Estimates, from a fitted model

For each compound: ML-estimated refraction index; ML-estimated melting temperature T_m [K]; ML-estimated formation enthalpy [eV/atom]; ML-estimated coefficient of thermal conductivity [W/(m K)]
ZrMn<sub>2</sub>H<sub>2</sub>O<sub>5</sub> | 1.97 1426 -2.3 2.65
Cs<sub>5</sub>Fe<sub>2</sub>PHO<sub>8</sub> | 1.73 1034 -2.0 1.02
K4Li2Se2S | 1.92 1094 -1.4 1.85
Cs<sub>0.95</sub>K<sub>0.05</sub>O<sub>2</sub> | 1.61 709 -1.0 0.90
Pr<sub>4</sub>Gd<sub>2</sub>Mo<sub>2</sub>O<sub>15</sub> | 2.13 1955 -3.2 1.36
Rb<sub>2</sub>Mn<sub>2</sub>Sb<sub>4</sub>S<sub>3</sub>O<sub>18</sub> | 1.76 992 -1.7 1.33
Co6WS12 (R-3) | 3.59 1306 -0.55 3.86
La<sub>5</sub>Eu<sub>3</sub>O<sub>12</sub> | 2.01 2371 -3.7 3.03
TlCoF<sub>3</sub> | 1.78 1097 -2.1 2.07
SrCa<sub>4</sub>O<sub>5</sub> | 1.84 2709 -3.2 8.1
NaH<sub>6</sub>NO<sub>6</sub> | 1.45 414 -0.9 1.12
Li<sub>4</sub>Ho<sub>2</sub>Mo<sub>2</sub>O<sub>11</sub> | 2.01 1435 -2.7 2.22
Ca<sub>3</sub>In<sub>2</sub>(GeO<sub>4</sub>)<sub>3</sub> | 1.84 1979 -2.5 5.1
Mg2SiS4 | 2.17 1506 -1.4 2.45
ZnFeSiO<sub>4</sub> | 1.80 1535 -2.3 2.76
RbSrFe<sub>3</sub>F<sub>12</sub> | 1.52 976 -2.9 1.92
K<sub>2</sub>Mn<sub>2</sub>(SeO<sub>4</sub>)<sub>3</sub> | 1.68 967 -1.4 1.75
Sm3In2Ga3O12 | 1.97 2071 -2.8 5.1
Hf<sub>0.9</sub>Y<sub>0.1</sub>O<sub>1.9</sub> | 2.13 2494 -3.9 3.21
Cd<sub>2</sub>HgBr<sub>4</sub> | 2.01 643 -0.9 0.462
Rb<sub>2</sub>Co<sub>2</sub>Se<sub>3</sub>O<sub>12</sub> | 1.68 1012 -1.2 1.90
FeH2SeO5 | 1.86 717 -1.1 2.87
lanthanum gallium garnet (La<sub>3</sub>Ga<sub>5</sub>O<sub>12</sub>) | 1.94 1933 -2.9 4.62
Ni<sub>0.22</sub>Zn<sub>0.78</sub>O | 2.10 1893 -1.7 8.0
Bi<sub>4</sub>Si<sub>3</sub>S<sub>12</sub> (I-43d) | 3.02 1130 -0.56 1.04
Fe<sub>1.05</sub>Mn<sub>0.0094</sub>C<sub>0.0006</sub>Ge<sub>0.96</sub>H<sub>6</sub>O<sub>6</sub> | 1.70 740 -1.3 2.23
KGa(NH<sub>2</sub>)<sub>4</sub> | 1.61 634 -0.36 2.33
Ba<sub>3</sub>Sr<sub>4</sub>Lu<sub>6</sub>Te<sub>15</sub>Se | 2.76 1676 -1.7 0.83
TbErP<sub>2</sub>Se<sub>8</sub> | 2.70 1208 -1.0 1.36
Rb<sub>2</sub>NaTlI<sub>6</sub> | 2.06 645 -1.1 0.298
Cd<sub>6</sub>InAs<sub>5</sub> | 3.80 1002 -0.16 1.74
Ta<sub>2</sub>Cd<sub>2</sub>Tm<sub>3</sub>I<sub>3</sub>O<sub>10</sub> | 2.17 1711 -2.8 1.38